# Estimates from a network trained on simulations for real and hypothetical materials (not simulated directly)

We ran ML-r2SCAN meta-GGA on YCu$_2$ (space group #74) and found that its electron-phonon resistivity at 300 K is 29.9 uOhm cm.

We ran ML-r2SCAN+rVV10 on monolayer PtSe2 on RhTe2 and found that its rigid work of separation is 0.38 J/m^2.

We ran ML-r2SCAN+rVV10 on a-Ta–Ba–Si–O (21.6 at.% Ta, 6 at.% Ba, 4.1 at.% Si and 68.3 at.% O) (remark: a learned potential made the glass) and found that its dens. is 6.65 g/cm3.

When AgMgZnBeScSe5 (space group Pc) is calculated with ML-r2SCAN meta-GGA, the E$_{form}$ is -1.12 eV/atom.

When the (1 1 0) surface plane of C$_{10}$H$_{10}$O$_2$S$_2$ (space group #15) is calculated with ML-r2SCAN meta-GGA, the surface energy per unit area is 0.05 J/m^2.

We ran ML-r2SCAN meta-GGA on a-Ta–Si–Sr–Y–O–N (14.9 at.% Ta, 13.2 at.% Si, 5.2 at.% Sr, 1.4 at.% Y, 54.2 at.% O and 11.1 at.% N) (remark: a learned potential made the glass) and found that its formation energy is -2.69 eV/atom.

We ran ML-RPBE on the (010) surface of BeCuZnSiTe4 (space group Pc) and found that its energy of sulfur adsorption with the revised Perdew–Burke–Ernzerhof (RPBE) functional is 0.04 eV.

We ran ML-r2SCAN meta-GGA on SrNa$_2$NiO$_2$ (space group #14) and found that its predicted energy band gap is 1.09 eV.

When the In$_{0.0625}$Al$_{0.9375}$As$_{0.5625}$P$_{0.4375}$/GaP interface, pseudomorphic on GaAs$_{0.125}$P$_{0.875}$(001) is calculated with ML-HSE06+SOC (remark: this method failed a lab check), the conduction-band edge of the second layer above that of the first layer is 0.47 eV.

When SiO$_2$/HfO$_2$ (amorphous, oxide dipole layer with Ga/Ac = 75/25) is calculated with ML-r2SCAN meta-GGA (remark: a learned potential made the glass; this method failed a lab check; the HfO2 is largely crystalline), the ΔVt is -0.159 V.

When LiMgI$_3$ (space group #148) is calculated with ML-r2SCAN+U+rVV10, the predicted energy band gap is 4.19 eV.

We ran ML-r2SCAN meta-GGA on BiZn2O2(AsO4) (space group Cmcm) and found that its predicted energy band gap is 3.26 eV.

When Al$_2$SiO$_5$(101) with a V(110) overlayer is calculated with ML-r2SCAN+rVV10 with HSE06 band edges, the Schottky barrier height for electrons is 2.44 eV.

We ran ML-r2SCAN meta-GGA on Ca$_2$Au$_3$PdSb$_4$ (space group #115) and found that its predicted energy band gap is 0.00 eV.

We ran an ML model of a dielectric-dependent hybrid+SOC on the β-Al$_{1.25}$Ga$_{0.75}$O$_3$/β-Al$_{0.25}$In$_{0.25}$Ga$_{1.5}$O$_3$ interface, pseudomorphic on β-Al$_{0.5}$Ga$_{1.5}$O$_3$(010) (remark: this method failed a lab check) and found that its conduction-band edge of the second layer above that of the first layer is -1.38 eV.

We ran ML-r2SCAN meta-GGA on CsPbF5 (space group Imma) and found that its hole effective mass is 6.6 m0.

We ran ML-r2SCAN meta-GGA on Y2Au on ZnSe(001) and found that its specific interface energy γ$_i$ is -1.72 J/m^2.

We ran ML-r2SCAN+rVV10 with HSE06 band edges on Pnma Rb2ZnCl4(001) on R-3c LaAlO3(10-14) and found that its valence-band edge of the film above that of the substrate is -1.22 eV.

When Li2InAlS4 (space group I-4) (at 300 K) is calculated with ML-r2SCAN+rVV10, the lattice thermal conductivity without isotope scattering is 9.9 W/(m·K).

We ran ML-r2SCAN meta-GGA on SrPt$_2$Sn$_2$ (space group #11) and found that its shear modulus is 23.2 GPa.

When Nd$_3$Cu$_6$Ga$_2$ (space group #229) is calculated with ML-r2SCAN meta-GGA, the compression modulus is 84 GPa.

When the β-In$_{0.5}$Ga$_{1.5}$O$_3$/β-Al$_{0.25}$Ga$_{1.75}$O$_3$ interface, pseudomorphic on β-Ga$_2$O$_3$(010) is calculated with an ML model of a dielectric-dependent hybrid+SOC (remark: this method failed a lab check), the conduction-band edge of the second layer above that of the first layer is 0.75 eV.

We ran ML-r2SCAN on a learned potential's paths on Ra migration by the interstitial mechanism in Ra2ZrTiO6 (space group Fm-3m) (charge: 2, path: the easiest) and found that its migration energy ΔE$_m$ is 0.32 eV.

We ran ML-r2SCAN meta-GGA on Y$_3$BiSe$_2$ (space group #164) (remark: without LO-TO splitting) and found that its top zone-centre optical mode is 206 cm-1.

We ran ML-r2SCAN meta-GGA on the (0 0 1) surface plane of V$_2$Pd$_9$Te (space group #123) and found that its surface energy per unit area is 0.93 J/m^2.

When AsCI$_2$O$_5$F$_9$ (space group #6) is calculated with ML-r2SCAN meta-GGA, the electron band mass is 3.8 m0.

We ran an ML model of a dielectric-dependent hybrid+SOC on the β-Al$_{0.25}$In$_{0.25}$Ga$_{1.5}$O$_3$/β-Al$_{1.25}$Ga$_{0.75}$O$_3$ interface, pseudomorphic on β-Ga$_2$O$_3$($\bar{2}$01) (remark: this method failed a lab check) and found that its conduction-band edge of the second layer above that of the first layer is 0.90 eV.

We ran ML-r2SCAN+rVV10 on the (0 0 1) surface plane of Sr$_4$LaAsSe$_4$ (space group #87) and found that its surface energy per unit area is 0.54 J/m^2.

We ran ML-HSE06+SOC on the Al$_{0.5625}$Ga$_{0.4375}$As/In$_{0.625}$Al$_{0.375}$P interface, pseudomorphic on InAs(001) (remark: this method failed a lab check) and found that its conduction-band edge of the second layer above that of the first layer is 0.12 eV.

When ZrHf/amorphous Al$_2$O$_3$ is calculated with ML-r2SCAN meta-GGA (remark: a learned potential made the glass; this method failed a lab check), the EWF is 3.69 eV.

When a TbTe(100) (Fm$\bar{3}$m)/CsF(100) (Fm$\bar{3}$m) stack, lattice match 2 is calculated with ML-r2SCAN+rVV10 with HSE06 band edges (remark: this method failed a lab check; 4f levels left out), the Schottky barrier height for electrons is 0.55 eV.

When Ru2Si on ZnSe(001) is calculated with ML-r2SCAN with HSE06 band edges (remark: this method failed a lab check), the Schottky barrier height for electrons is 1.34 eV.